Estimated by a model fitted to DFT

With ML-predicted HSE06, we obtain for one Mn atom in place of a host Hf atom adjacent to substitutional Ca on the Hf site in monoclinic HfO2 (remark: shallow levels aren't counted) a ε(-3/-4) − E_V of 3.44 eV.